# Values estimated by a neural network (not calculations)

* AgCuPd6 (space group #123): ML-DFT-r2SCAN predicted band gap 0.0 eV
* 1L-MoSe2 in contact with Sc(10-10): ML-r2SCAN+rVV10 unrelaxed work of separation 2.9 J/m²
* As3O12SbV2 (space group #15): ML-DFT-HSE06 predicted band gap 3.5 eV
* FFeO3Pb (space group #62): ML-DFT-r2SCAN energy of formation -1.5 eV per atom